Calculated results with some random noise added

approximate HSE06 gives the Ge_C-P_C pair in diamond (C) a defect-pair binding energy for Ge_C(0) + P_C(0) → Ge_C–P_C(0) of -1.65 eV.
approximate HSE06 predicts that the first-neighbour pair formed by the P_Si substitutional defect and an extra O atom between lattice sites in β-Si3N4 (remark: the host may rearrange around P_Si–O_i(-3); the host may rearrange around O_i(-2)) has an energy lowering upon pairing, P_Si(-1) + O_i(-2) → P_Si–O_i(-3) of 0.42 eV.
approximate HSE06 gives interstitial O paired with S occupying one O site at nearest-neighbour distance in α-quartz SiO2 an association energy for S_O(0) + O_i(0) → S_O–O_i(0) of 2.34 eV.
approximate HSE06 gives the As_Ge-Sb_Ge pair in germanium a binding energy of the neutral pair of 0.25 eV.
approximate HSE06 gives oxygen substituting for phosphorus next to zinc replacing an indium atom in ZB InP a binding energy of the complex formed via O_P(+1) + Zn_In(-1) → O_P–Zn_In(0) of 0.58 eV.
approximate HSE06 gives the Si_Zn-Sn_Zn complex in wurtzite ZnO a binding energy in the neutral charge state of 0.54 eV.
approximate HSE06 gives Al on Y's site next to Ge on Y's site in cubic Y2O3 (Ia-3) (remark: some electrons of Al_Y–Ge_Y(-5) may be the host's own; Al_Y–Ge_Y(-5) may not be converged; some electrons of Ge_Y(-3) may be the host's own) a pair binding energy for a Fermi level at the conduction band's bottom of 0.75 eV.
approximate HSE06 predicts that the N_O-Sc_Hf pair in Hf0.5Zr0.5O2 in hafnia's polar orthorhombic form, with Hf and Zr in alternate (001) planes has a complex binding energy, N_O(+4) + Sc_Hf(-1) → N_O–Sc_Hf(+3) of 1.27 eV.
approximate HSE06 gives Ta on Zr's site next to interstitial O in monoclinic ZrO2 a binding energy of the neutral pair of 2.23 eV.
approximate HSE06 gives Sc on the Ce site paired with a vacancy on the O site in fluorite CeO2 (remark: a lower state of Sc_Ce–v_O(0) may be missing; a lower state of v_O(0) may be missing) a binding energy (positive if they attract) (between neutral defects) of 2.79 eV.
approximate HSE06 gives C at a site normally held by Ga adjacent to a vacancy left by a missing Ga atom in wurtzite GaN (P63mc) a neutral complex dissociation energy of 3.68 eV.
approximate HSE06 predicts that the O_i-O_i pair in monoclinic HfO2 has a binding energy (positive if they attract) (O_i(0) + O_i(+1) → O_i–O_i(+1)) of 0.17 eV.
approximate HSE06 gives substitutional Ge on the Al sublattice next to N substituting for O in corundum (Al2O3) a binding energy (positive if they attract) (Ge_Al(-1) + N_O(-1) → Ge_Al–N_O(-2)) of -0.61 eV.
approximate HSE06 gives substitutional In on the Zn sublattice next to a V_Zn vacancy in zinc-blende ZnSe (F-43m) a binding energy, neutral complex from neutral partners of 2.17 eV.
approximate HSE06 gives the first-neighbour pair formed by a single C atom replacing O and a single In atom replacing Ga in β-Ga2O3 (remark: C_O–In_Ga(+4) may not be converged) a pair binding energy (C_O(+4) + In_Ga(0) → C_O–In_Ga(+4)) of -0.65 eV.
approximate HSE06 predicts that Ca on Al's site next to Si on Al's site in w-AlN has a pair binding energy (Ca_Al(0) + Si_Al(+1) → Ca_Al–Si_Al(+1)) of 0.21 eV.
approximate HSE06 predicts that a complex of the Y-on-Ca substitution and a vacancy left by a missing F atom at nearest-neighbour separation in fluorite CaF2 has a binding energy of the complex formed via Y_Ca(0) + v_F(-1) → Y_Ca–v_F(-1) of 0.37 eV.
approximate HSE06 predicts that the Si_As-Si_As pair in cubic BAs has a E_B (neutral) of 0.41 eV.
approximate HSE06 predicts that the first-neighbour pair formed by one Pt atom in place of a host Si atom and substitutional Ge on the Si site in diamond cubic Si has a binding energy of the pair in charge state +2 of 0.28 eV.
approximate HSE06 gives interstitial oxygen paired with interstitial oxygen in 4H-SiC a fixed-charge binding energy (q = -2) of 0.95 eV.
approximate HSE06 predicts that nitrogen at an arsenic site paired with tin at a gallium site in zinc-blende GaAs has a defect-pair binding energy for N_As(0) + Sn_Ga(+1) + 2 e⁻ → N_As–Sn_Ga(-1) of 0.17 eV.
approximate HSE06 gives a Sn atom occupying an In site paired with Zr replacing an In atom in bixbyite In2O3 a stabilization energy of the pair in Sn_In(+1) + Zr_In(+1) → Sn_In–Zr_In(+2) of -0.25 eV.
approximate HSE06 predicts that an extra H atom between lattice sites immediately neighbouring the W_Mo substitutional defect in bulk 2H-MoS2 has a binding energy with pair and constituents neutral of 0.08 eV.
approximate HSE06 gives a vacant O site adjacent to N at a site normally held by O in ZrSiO4 (I41/amd) an equilibrium binding energy at the host's own trapped electron's level of -0.24 eV.
approximate HSE06 gives F on O's site next to a vacancy of Ti in anatase TiO2 (I41/amd) a binding energy associated with F_O(+1) + v_Ti(-4) → F_O–v_Ti(-3) of 0.74 eV.
approximate HSE06 predicts that interstitial H and interstitial H on neighbouring sites in bulk 2H-WS2 has a binding energy (positive if they attract) (Fermi level at mid-gap) of 2.19 eV.
approximate HSE06 gives In in place of one Sn atom next to Sb in place of one Sn atom in rutile SnO2 a pair binding energy at total charge 0 of 0.73 eV.
approximate HSE06 gives Na occupying one Cu site as a nearest neighbour of the Na-on-Cu substitution in cuprite Cu2O a neutral complex dissociation energy of 0.14 eV.
approximate HSE06 predicts that the In vacancy in the first coordination shell of the Al-on-Ga substitution in crystalline InGaZnO4, with Ga and Zn ordered in rows (remark: the host may rearrange around Al_Ga–v_In(0); Al_Ga–v_In can rearrange into a lower defect; the host may rearrange around v_In(0)) has a Fermi-level-dependent binding energy at the valence band's top of -0.06 eV.